Ca2Y3PaN6 (#12); ML-r2SCAN shifted to the HSE06 gap; birefringence Δn at long wavelengths 0.052
KMoSbO5 (P21/c); ML-r2SCAN shifted to the HSE06 gap; birefringence Δn at long wavelengths 0.043
K2GdNpBr8 (P-1); ML-r2SCAN+U shifted to the HSE06 gap; birefringence Δn at long wavelengths 0.049
BiTa3(PO4)6 (R3); ML-r2SCAN shifted to the HSE06 gap; birefringence Δn at long wavelengths 0.0078
Zn2AsCl (#122); ML-r2SCAN+rVV10 shifted to the HSE06 gap; birefringence Δn at long wavelengths 0.057
C11H9NO2Mo (P-1); ML-r2SCAN+rVV10 shifted to the HSE06 gap; birefringence Δn at long wavelengths 0.30
Li5TcO6 (#12); ML-r2SCAN shifted to the HSE06 gap; birefringence Δn at long wavelengths 0.049
SrTiF5 (#15); ML-r2SCAN+U shifted to the HSE06 gap; birefringence Δn at long wavelengths 0.029
NaInAs (#12); ML-r2SCAN+rVV10 shifted to the HSE06 gap; birefringence Δn at long wavelengths 0.42
Na2Sr3ThS6 (C2/m); ML-r2SCAN shifted to the HSE06 gap with spin–orbit coupling; birefringence Δn at long wavelengths 0.029
C15H14FNO2 (C2); ML-r2SCAN+rVV10 shifted to the HSE06 gap; birefringence Δn at long wavelengths 0.222
NiSbLaO5 (#15); ML-r2SCAN+U shifted to the HSE06 gap; birefringence Δn at long wavelengths 0.048
Na2CoF4 (#5); ML-r2SCAN+U shifted to the HSE06 gap; birefringence Δn at long wavelengths 0.0072
KYMnWO6 (#4); ML-r2SCAN shifted to the HSE06 gap; birefringence Δn at long wavelengths 0.068
Fr8H5F3 (#166); ML-r2SCAN+rVV10 shifted to the HSE06 gap; birefringence Δn at long wavelengths 0.0038
Zn2CuO3 (#71); ML-r2SCAN shifted to the HSE06 gap; birefringence Δn at long wavelengths 0.28